Approximate values: calculated results with some random noise added.

Approximate HSE06 predicts the energy relative to the main interface site (in place of Si, in the interior of Si) for Bi replacing Ge or Si at the interface between Si0.5Ge0.5 and the Si(001) substrate (1.69×10¹⁴/cm²) (remark: the alloy is an ordered stand-in) to be 0.02 eV.
In this work, the lowest energy found relative to the nearest pair (charge +2, 4.91 Å apart) for S on As's site next to Si on In's site in CuAu-I ordered InGaAs2 (P-4m2, an ordered alloy) at the approximate r2SCAN level is about -0.5 eV.
Approximate r2SCAN | migration of the S_N–V_N pair in hexagonal boron nitride (2+ charge state) (remark: The guest and the vacancy have formal charges of one sign, so they may repel, and be kept together only by the definition; At the highest saddle the closed shell isn't the lowest electronic state) | top of the highest hop in which the guest moves | 4.0 eV
The approximate r2SCAN vacancy formation energy for migration of the Pt_Au–V_Au pair in fcc gold is 1.1 eV.
Note on the InAlP (In fraction 0.8125)/InGaAs (In fraction 0.4375) heterojunction on a (001) InP substrate: electron barrier from the first layer into the second with approximate HSE06+SOC is -0.21 eV.
We consider S migration by the interstitial mechanism in Sc2O3 (Ia-3, bixbyite, charge +2), for which the approximate HSE06 migration barrier (in all three dimensions) is about 0.98 eV.
Here the metastable transition level above valence band (+1/0) for Ta_Zr-Ge_Zr in monoclinic zirconium oxide (P21/c) is given by approximate HSE06 as about 4.1 eV.
Approximate HSE06 puts the transition level below conduction band (0/-1) for O_i-Sn_Si in low quartz (silicon dioxide) (remark: the host may rearrange around Sn_Si–O_i(-1)) at 4.4 eV.
